Estimates, from a fitted model

For each compound: ML-estimated energy gap [eV]; ML-estimated thermal conductivity k [W m⁻¹ K⁻¹]; ML-estimated melting temperature T_m [K]; ML-estimated incompressibility [gigapascals]
Sr₀.₉Ca₂.₁NiIrO₆: 0.60, 2.59, 1700, 130
Cs₃Ca₃Ge₂As₃S₁₆: 2.65, 0.78, 970, 23
Zn0.05Mg0.95MnO3: 1.98, 4.96, 1800, 190
Cs₂Si₂Hg₃S₈: 2.95, 0.472, 930, 22
Mg₃Tl₂S₄: 2.76, 1.41, 1300, 36
Rb₃Ta₂SbS₁₁: 2.13, 0.73, 980, 19
In₀.₈AgBi₀.₂S₂: 1.58, 0.466, 1100, 60
Lu0.53Er0.47VO4: 3.64, 6.4, 2000, 140